ML estimates (not calculations):

ML-r²SCAN gives TiMn4Ge [F-43m, #216] a shear elastic modulus of 67 GPa.
ML-r²SCAN gives MgZrRhIn [P-1, #2] a shear elastic modulus of 40 GPa.
ML-r²SCAN predicts that ZrRu [Pm-3m, #221] has a shear elastic modulus of 90 GPa.
ML-r²SCAN predicts that LaSc5Ir4 [P-3m1, #164] has a shear elastic modulus of 46 GPa.
ML-r²SCAN predicts that Li3MgNi6 [P21/m, #11] has a shear elastic modulus of 48 GPa.
ML-r²SCAN gives SrLa3Hf3Zn68Ru [P2/m] a shear elastic modulus of 54 GPa.
ML-r²SCAN gives Sc4TaC2N2 [R-3m, #166] a shear elastic modulus of 110 GPa.
ML-r²SCAN predicts that Ba3Nb6Si4O26 [P1, #1] has a shear elastic modulus of 61 GPa.
ML-r²SCAN gives KY4S3 [P63/mmc, #194] a shear elastic modulus of 29 GPa.
ML-r²SCAN+rVV10 predicts that Ni(NH2)F [I212121, #24] has a shear elastic modulus of 25 GPa.
ML-r²SCAN+rVV10 gives C22H26Br2N2O2 [P-1, #2] a shear elastic modulus of 5 GPa.
ML-r²SCAN gives Nb4InGeC2 [P-6m2] a shear elastic modulus of 97 GPa.
ML-r²SCAN gives Rh8ZnSi3 [Pm] a shear elastic modulus of 80 GPa.
ML-r²SCAN predicts that SrTh13RuS13 [P4/mmm] has a shear elastic modulus of 43 GPa.
ML-r²SCAN predicts that CaTh6PbO16 [P21/c] has a shear elastic modulus of 67 GPa.
ML-r²SCAN predicts that Y8Al8TeC7O13 [R3m, #160] has a shear elastic modulus of 94 GPa.